Calculated results with some random noise added

zinc-blende InP, Sn substituting for In paired with Sn in place of one In atom by approximate HSE06 => binding energy (positive if they attract) (Fermi level at the valence band's top) -0.32 eV
α-quartz SiO2 (P3221), complex of a C_Si substitution and interstitial potassium by approximate HSE06 (remark: the host may rearrange around C_Si–K_i(-1); the host may rearrange around K_i(-1)) => reaction energy gain for C_Si(0) + K_i(-1) → C_Si–K_i(-1) 2.45 eV
3C-GaP, substitutional Zn on the Ga site as a nearest neighbour of Zn at a site normally held by Ga by approximate HSE06 => binding energy (positive if they attract) (Zn_Ga(-1) + Zn_Ga(-1) + 2 h⁺ → Zn_Ga–Zn_Ga(0)) -0.08 eV
monoclinic ZrO2, yttrium in place of one zirconium atom beside a carbon atom occupying an oxygen site by approximate HSE06 (remark: C_O–Y_Zr(+5) may not be converged; C_O(+6) may not be converged) => binding energy of the +5 complex 1.29 eV
hexagonal BN, nearest-neighbour pair of C at a site normally held by N and H at an interstitial site by approximate HSE06 => binding energy in the neutral charge state 4.13 eV
wurtzite AlN, C_N-C_N complex by approximate HSE06 => complex binding energy with E_F at mid-gap -0.24 eV
silicon, substitutional Ag on the Si site as a nearest neighbour of one H atom in an interstitial position by approximate HSE06 => binding energy (positive if they attract) (Ag_Si(-1) + H_i(+1) → Ag_Si–H_i(0)) 1.14 eV
wurtzite GaN, Mg on Ga's site next to interstitial Ga by approximate HSE06 (remark: Mg_Ga–Ga_i(+2) has rearranged away from the named sites) => binding energy when E_F lies at the valence band's top 3.98 eV
HfZrO4 (Pc), Al on Zr's site next to N on O's site, an ordered alloy by approximate HSE06 => binding energy (positive if they attract) (Al_Zr(-1) + N_O(-1) → Al_Zr–N_O(-2)) -0.46 eV
cubic BAs, As_B-As_B complex by approximate HSE06 => association energy for As_B(+1) + As_B(+2) → As_B–As_B(+3) -0.7 eV
baddeleyite-type HfO2, nearest-neighbor pair of an O_i interstitial and an O interstitial by approximate HSE06 => binding energy of the complex formed via O_i(0) + O_i(+1) → O_i–O_i(+1) 0.68 eV
4H-SiC, S_C-Ti_Si pair by approximate HSE06 => pair binding energy (S_C(+2) + Ti_Si(0) → S_C–Ti_Si(+2)) 1.21 eV
zinc-blende SiGe, first-neighbour pair formed by C on the Si sublattice and C occupying one Si site, an ordered alloy by approximate HSE06 (remark: C_Si–C_Si can rearrange into a lower defect; C_Si(0) can rearrange into a lower defect) => fixed-charge binding energy (q = 0) -0.48 eV
2H-WSe2 (P63/mmc), Mo_W-H_i complex by approximate HSE06 => charge-neutral pair binding energy 0.58 eV
zinc-blende GaAs, C on As's site next to Zn on Ga's site by approximate HSE06 => binding energy (positive if they attract) (Fermi level at the conduction band's bottom) -0.23 eV
β-Si3N4, nearest-neighbour pair of B substituting for Si and substitutional C on the N site by approximate HSE06 => binding energy of the neutral pair 1.22 eV
sapphire (Al2O3), 1NN complex of a vacancy left by a missing O atom with one Hf atom in place of a host Al atom by approximate HSE06 => binding energy evaluated at mid-gap 0.61 eV
β-Ga2O3, Be on Ga's site next to Li on Ga's site by approximate HSE06 => fixed-charge binding energy (q = -2) -0.26 eV
zircon (ZrSiO4), vacant Si site and F on the O sublattice side by side by approximate HSE06 (remark: F_O–v_Si can rearrange into a lower defect; the host may rearrange around F_O(-1); v_Si can rearrange into a lower defect) => binding energy when E_F lies at the host's own trapped electron's level 1.13 eV
InGaZnO4 (P2/m), Ga_Zn-Hf_In complex, an ordered alloy by approximate HSE06 => energy gain upon Ga_Zn(+1) + Hf_In(+1) → Ga_Zn–Hf_In(+2) 0.17 eV
rhombohedral perovskite LaAlO3, V_Al-H_i pair by approximate HSE06 (remark: the host may rearrange around v_Al–H_i(+2); the host may rearrange around v_Al(+1)) => complex binding energy for total charge +2 1.28 eV
rock-salt MgO, Na occupying one Mg site adjacent to B on the Mg sublattice by approximate HSE06 => complex binding energy, B_Mg(-1) + Na_Mg(-1) → B_Mg–Na_Mg(-2) -0.12 eV
In0.5Ga0.5As, with In and Ga in alternate (001) planes (the real alloy is mostly random), Si at an In site beside C replacing an As atom by approximate HSE06 (remark: C_As–Si_In(0) can rearrange into a lower defect) => binding energy of the neutral pair 0.96 eV
diamond (C), Be atom occupying a C site paired with a vacant C site by approximate HSE06 => binding energy of the neutral pair 4.93 eV